Estimates for ideal, clean interfaces

ML-estimated r2SCAN+rVV10 run on film of rhombohedral SrSn2As2(0001) on A15 Nb3Te(111) finished: separation work = 2.14 J/m2
ML-estimated r2SCAN+rVV10 run on film of monoclinic Ga2O3(100) on perovskite NdRhO3(011) finished: separation work = 1.36 J/m2
ML-estimated r2SCAN+rVV10 run on film of L12 VRh3(100) on cubic Ir(100) finished: separation work = 7.51 J/m2
ML-estimated r2SCAN+rVV10 run on Im-3m Na(110) on R-3m Ti5Al2C3(0001) finished: separation work = 1.23 J/m2